ML estimates (not simulated directly).

With ML-HSE06 with spin–orbit coupling, we obtain for In0.1875Al0.8125P/Si, pseudomorphic on Si0.625Ge0.375(001) (remark: this method failed a lab check) a conduction band lineup (second layer measured from the first layer) of -0.3 eV.

Calculations on In0.1875Ga0.8125As0.25P0.75/ZnSe, pseudomorphic on Si0.6875Ge0.3125(001) with ML-HSE06 with spin–orbit coupling (remark: this method failed a lab check) yield a conduction band lineup (second layer measured from the first layer) of -0.1 eV.

With ML-HSE06 with spin–orbit coupling, we obtain for Al0.875Ga0.125As0.0625Sb0.9375/Al0.4375Ga0.5625As0.0625Sb0.9375, pseudomorphic on AlAs0.55Sb0.45(001) (remark: this method failed a lab check) a conduction band lineup (second layer measured from the first layer) of 0.1 eV.

With ML-HSE06 with spin–orbit coupling, we obtain for ZnSe/Si0.21875Ge0.71875Sn0.0625 on Ge(110) (remark: this method failed a lab check) a conduction band lineup (second layer measured from the first layer) of -0.1 eV.

Calculations on Si0.625Ge0.375/GaAs0.875Sb0.125 on Ge(001) with ML-HSE06 with spin–orbit coupling (remark: this method failed a lab check) yield a conduction band lineup (second layer measured from the first layer) of 0.4 eV.

Calculations on In0.375Al0.375Ga0.25P/In0.625Al0.25Ga0.125As0.3125P0.6875 on GaAs(001) with ML-HSE06 with spin–orbit coupling (remark: this method failed a lab check) yield a conduction band lineup (second layer measured from the first layer) of -0.1 eV.

Calculations on In0.75Ga0.25As0.6875P0.3125/Al0.0625Ga0.9375As0.625Sb0.375, pseudomorphic on In0.555Ga0.445As(110) with ML-HSE06 with spin–orbit coupling (remark: this method failed a lab check) yield a conduction band lineup (second layer measured from the first layer) of 0.3 eV.

Calculations on MgS0.4375Se0.5625/MgS0.5Se0.375Te0.125, pseudomorphic on InP(001) with ML-HSE06 with spin–orbit coupling (remark: this method failed a lab check) yield a conduction band lineup (second layer measured from the first layer) of 0.0 eV.

Calculations on Zn0.25Mg0.75S0.5625Se0.4375/Zn0.9375Mg0.0625Se, pseudomorphic on ZnTe(001) with ML-HSE06 with spin–orbit coupling (remark: this method failed a lab check) yield a conduction band lineup (second layer measured from the first layer) of -0.5 eV.

With ML-HSE06 with spin–orbit coupling, we obtain for GaSb/Al0.125Ga0.875As0.1875Sb0.8125, pseudomorphic on InAs0.875Sb0.125(001) (remark: this method failed a lab check) a conduction band lineup (second layer measured from the first layer) of -0.1 eV.

Calculations on In0.5625Al0.4375As/AlAs0.375Sb0.625, pseudomorphic on InP(001) with ML-HSE06 with spin–orbit coupling (remark: this method failed a lab check) yield a conduction band lineup (second layer measured from the first layer) of 0.5 eV.

Calculations on Si0.6875Ge0.3125/GaAs0.625P0.375 on Si(110) with ML-HSE06 with spin–orbit coupling (remark: this method failed a lab check) yield a conduction band lineup (second layer measured from the first layer) of 0.4 eV.

Calculations on Hg0.25Cd0.75Te/MgSe0.25Te0.75, pseudomorphic on InSb(110) with ML-HSE06 with spin–orbit coupling (remark: this method failed a lab check) yield a conduction band lineup (second layer measured from the first layer) of 1.0 eV.

With ML-HSE06 with spin–orbit coupling, we obtain for Zn0.25Mg0.75S/Zn0.6875Mg0.3125Se on Zn0.6875Cd0.3125S(110) (remark: this method failed a lab check) a conduction band lineup (second layer measured from the first layer) of -0.3 eV.

With ML-HSE06 with spin–orbit coupling, we obtain for Al0.125Ga0.875As/GaP, pseudomorphic on Ge(110) (remark: this method failed a lab check) a conduction band lineup (second layer measured from the first layer) of 0.0 eV.

Calculations on Al0.0625Ga0.9375As0.5Sb0.5/Cd0.5625Mg0.4375Se, pseudomorphic on InP(001) with ML-HSE06 with spin–orbit coupling (remark: this method failed a lab check) yield a conduction band lineup (second layer measured from the first layer) of -0.2 eV.

With ML-HSE06 with spin–orbit coupling, we obtain for Si0.09375Ge0.90625/Sn, pseudomorphic on Ge(001) (remark: this method failed a lab check) a conduction band lineup (second layer measured from the first layer) of 0.0 eV.

With ML-HSE06 with spin–orbit coupling, we obtain for InAs/InAs0.375P0.625, pseudomorphic on InP(001) (remark: this method failed a lab check) a conduction band lineup (second layer measured from the first layer) of 0.3 eV.

Calculations on AlP0.375Sb0.625/CdS0.125Se0.875, pseudomorphic on InP(110) with ML-HSE06 with spin–orbit coupling (remark: this method failed a lab check) yield a conduction band lineup (second layer measured from the first layer) of -0.9 eV.

With ML-HSE06 with spin–orbit coupling, we obtain for In0.5625Ga0.4375As/In0.1875Al0.125Ga0.6875Sb on GaSb(001) (remark: this method failed a lab check) a conduction band lineup (second layer measured from the first layer) of 0.9 eV.

Calculations on ZnTe/Hg0.25Mg0.75Se, pseudomorphic on ZnTe(110) with ML-HSE06 with spin–orbit coupling (remark: this method failed a lab check) yield a conduction band lineup (second layer measured from the first layer) of -1.1 eV.

With ML-HSE06 with spin–orbit coupling, we obtain for Ge/Si0.125Ge0.875 on InAs(001) (remark: this method failed a lab check) a conduction band lineup (second layer measured from the first layer) of 0.1 eV.

Calculations on GaAs0.75Sb0.25/In0.3125Al0.25Ga0.4375P, pseudomorphic on Al0.75Ga0.25As(110) with ML-HSE06 with spin–orbit coupling (remark: this method failed a lab check) yield a conduction band lineup (second layer measured from the first layer) of 0.2 eV.

With ML-HSE06 with spin–orbit coupling, we obtain for In0.5Ga0.5As0.5P0.5/MgS, pseudomorphic on GaAs(110) (remark: this method failed a lab check) a conduction band lineup (second layer measured from the first layer) of 0.6 eV.